At the ML-DFT (r2SCAN) level, the (1 1 0) surface of HfSnO4 (I4_1/amd, no. 141) shows a surface formation energy of 1.1 J/m2.
According to ML-r2SCAN+rVV10, the (1 0 0) surface of Au4InSb3 (Cmmm, no. 65) has a surface formation energy of 0.7 J/m2.
According to ML-DFT (r2SCAN), the (1 1 0) surface of LiZn3As3 (Imm2, no. 44) has a surface formation energy of 0.5 J/m2.
At the ML-DFT (r2SCAN) level, the (10-11) surface of ScMoB4 (P6/mmm, no. 191) shows a surface formation energy of 2.6 J/m2.
According to ML-DFT (r2SCAN), the (111) surface of SNi (Pm-3m) has a surface formation energy of 0.6 J/m2.
According to ML-DFT (r2SCAN), the (20-1) surface of ScRh16Pt7 (Cm) has a surface formation energy of 2.3 J/m2.
At the ML-DFT (PBEsol) level, the (1 2 0) surface of SrCaAgInAs2H2 (Pmna, no. 53) shows a surface formation energy of 0.6 J/m2.
According to ML-r2SCAN+rVV10, the (10-1) surface of KTaPdTe3 (P21/m) has a surface formation energy of 0.3 J/m2.
At the ML-DFT (r2SCAN) level, the (1 0 0) surface of Zr2MnZn (P2_1/m, no. 11) shows a surface formation energy of 1.6 J/m2.
According to ML-DFT (r2SCAN), the (100) surface of YZr9Al2Tl3C5 (C2/m) has a surface formation energy of 1.4 J/m2.
At the ML-DFT (r2SCAN) level, the (0 1 2) surface of Sr2Cu3Ge (Fmmm, no. 69) shows a surface formation energy of 0.8 J/m2.
According to ML-r2SCAN+D4, the (10-17) surface of Cr (R-3m, no. 166) has a surface formation energy of 2.9 J/m2.